Estimates for ideal, clean interfaces

formula & functional & remark & work of separation [J/m2] \\
\hline
Fm-3m NaF(100) on I41/a CaMoO4(001) & ML-estimated r2SCAN+rVV10 & - & 0.37 \\
P-3m1 Sc2C(01-11) on Pnma SrY2O4(001) & ML-estimated r2SCAN+rVV10 & this method failed a lab check: work of separation & 1.48 \\
hexagonal NbN(10-12)/BaPbO$_3$(100) junction & ML-estimated r2SCAN+rVV10 & this method failed a lab check: work of separation & 5.33 \\
NdMg$_2$(111)/Dy(0001) junction & ML-estimated r2SCAN+rVV10 & - & 2.12 \\
Cu$_6$Sn$_5$(100)/VH$_2$(110) junction & ML-estimated r2SCAN+rVV10 & - & 1.76 \\
NiB(111)/CuGaS$_2$(101) junction & ML-estimated r2SCAN+rVV10 & this method failed a lab check: work of separation & 1.04 \\
RuAl(110)/MgTe(10-10) junction & ML-estimated r2SCAN+rVV10 & this method failed a lab check: work of separation & 1.25 \\
Ni$_2$B(211)/PdGa(110) junction & ML-estimated r2SCAN+rVV10 & - & 3.13 \\
TaGe$_2$(0001)/SrIn$_2$P$_2$(0001) junction & ML-estimated r2SCAN+rVV10 & this method failed a lab check: work of separation & 1.98 \\
NbAs(103)/ScB$_2$(11-20) junction & ML-estimated r2SCAN+rVV10 & - & 2.57 \\
V$_3$Sn(100)/RuSi(100) junction & ML-estimated r2SCAN+rVV10 & this method failed a lab check: work of separation & 4.54 \\
Ba$_3$V$_2$O$_8$(01-12)/AgLaOS(001) junction & ML-estimated r2SCAN+rVV10 & - & 0.81 \\
interface between Pd(001) and Ta$_2$Si(112) & ML-estimated r2SCAN+rVV10 & this method has passed no lab check, and failed one on pairs that react & 4.55 \\
interface between Sr(001) and TaC(001) & ML-estimated r2SCAN+rVV10 & this method has passed no lab check, and failed one on pairs that react & 1.38 \\
Mo$_5$Si$_3$(100)/LiOH(001) junction & ML-estimated r2SCAN+rVV10 & this method failed a lab check: work of separation & 0.81 \\
Y$_2$C(0001)/Ca$_2$Sn(001) junction & ML-estimated r2SCAN+rVV10 & this method failed a lab check: work of separation & 1.32 \\
R-3m CdCl2(0001) on Pm-3m ScF3(110) & ML-estimated r2SCAN+rVV10 & - & 0.15 \\
R-3m SrSn2As2(0001) on C2/c YNbO4(010) & ML-estimated r2SCAN+rVV10 & this method failed a lab check: work of separation & 0.34 \\
Ag$_2$BaSnS$_4$(001)/CaWO$_4$(112) junction & ML-estimated r2SCAN+rVV10 & - & 0.85 \\
interface between Na(110) and PtSi(210) & ML-estimated r2SCAN+rVV10 & this method has passed no lab check, and failed one on pairs that react & 1.66 \\
V$_3$B$_2$(100)/RuAl$_2$(111) junction & ML-estimated r2SCAN+rVV10 & this method failed a lab check: work of separation & 4.06 \\
HfW$_2$(100)/CaMoO$_4$(001) junction & ML-estimated r2SCAN+rVV10 & this method failed a lab check: work of separation & 2.85 \\
MoP(10-10)/Ba$_2$PdF$_6$(100) junction & ML-estimated r2SCAN+rVV10 & this method failed a lab check: work of separation & 0.77 \\
V$_2$C(010)/Li(100) junction & ML-estimated r2SCAN+rVV10 & - & 2.33 \\